Rough figures, taken from calculations and perturbed at random.

Approximate r²SCAN (Ansatz, on a learned potential's structure, grain ang: 20, mesh ang: 45, relaxed ang: 14) puts the segregation energy per point defect for a Σ5(310) grain boundary in Mo with its tight atom taken out at -3.12 eV.
Modelling TiNi deposited on GaN(0001) (remark: this method failed its lab check) with approximate r²SCAN with HSE06 band edges, one finds that the p-SBH is 2.82 eV.
Our approximate r2SCAN estimate of the (+2/+1) defect level above the top of the valence band for Si on Hf's site next to W on Hf's site in monoclinic HfO2 (P21/c) is about 2.5 eV.
Modelling a nearest-neighbor v_N–Hf_Al pair in wurtzite AlN (P63mc, no. 186) with approximate HSE06, one finds that the (+3/+2) defect level above the top of the valence band is about 0.48 eV.
The segregation energy from bulk Si0.5Ge0.5 that approximate HSE06 assigns to Cu (interstitial) at the boundary between the Si0.5Ge0.5 layer and the underlying Ge(001) (areal density 1.55 × 10¹⁴ cm⁻²) (remark: another sort of site lies lower; the alloy is an ordered stand-in) is 0.0 eV.
The work of separation per unit area that approximate r²SCAN+rVV10 assigns to tetragonal HfH2(101)/cubic YIr2(100) is 3.68 J/m2.
Using approximate r2SCAN, we find that the E_seg (from bulk Si) for beryllium occupying Ge or Si lattice sites at the interface of Si0.5Ge0.5 on (111)-oriented silicon (areal density 0.65 × 10¹⁴ cm⁻²) (remark: the alloy is an ordered stand-in) is about -0.63 eV.
Our approximate r2SCAN estimate of the vacancy–solute binding energy (positive values indicate attraction) for migration of the Mg_Ir–v_Ir pair in fcc Ir is -0.08 eV.
Evaluating the migration barrier along [0 1 0] for migration of the C_O–v_O pair in β-Ga2O3 (charge state 0) with approximate r2SCAN gives about 2.34 eV.
We consider the In0.5625Al0.4375As0.75Sb0.25/GaSb heterojunction on InAs(001), for which the approximate HSE06 + SOC conduction-band offset (GaSb minus In0.5625Al0.4375As0.75Sb0.25) is about 0.19 eV.
The work of separation per unit area for Fm-3m HfO2(110) on P-1 HfZrO4(001) [baddeleyite (001)], according to approximate r²SCAN+rVV10, is 2.2 J/m2.
The approximate r2SCAN functional places the energy difference ΔE for Ge-site substitution in bulk-like Ge, measured from the main interface site for B incorporated on Ge or Si sites at the boundary between the Ge layer and the underlying Si(110) (areal density 1.59 × 10¹⁴ cm⁻²) at about -0.2 eV.
In approximate r²SCAN (VASP, relaxed, k points: 4, spin orbit: False), the change in electron Schottky barrier height associated with Sb_Si at the a-Ti0.50Si0.50/Si contact (plane 3, site 4, 4 Si neighbours, sample 15) is about -0.57 eV.
